* Cd(0001) (P63/mmc)/Ga2Se3(010) (Cc): ML-r2SCAN+rVV10 with HSE06 band edges (remark: this method failed a lab check) Schottky barrier Φn 1.0 eV
* niobium diboride (P6/mmm), neutral V_B, B-rich limit: ML-r2SCAN formation energy 0.0 eV
* ErPO4 (I41/amd), N on O's site: ML-HSE06 (remark: further charges may be stable; 4f levels left out) ε(0/1-) − Ev 2.9 eV
* MnTiF6·6H2O (R-3): ML-r2SCAN+rVV10 (remark: without LO-TO splitting) highest phonon wavenumber at q = 0 (without LO–TO splitting) 3692 cm^-1
* CuZn2AlSe4 (I-42m), neutral Al vacancy, Al-rich: ML-r2SCAN formation energy 4.0 eV
* KSrCrCl6 (P-31c): ML-r2SCAN+U+rVV10 electron effective mass 25 m_e
* Ag2HgPoSe4 (Cccm): ML-r2SCAN+rVV10 (remark: without LO-TO splitting) highest phonon wavenumber at q = 0 (without LO–TO splitting) 189 cm^-1
* ZnO(10-10)/ScNiGa2 interface: ML-r2SCAN with HSE06 band edges (remark: this method failed a lab check) Schottky barrier Φn -0.4 eV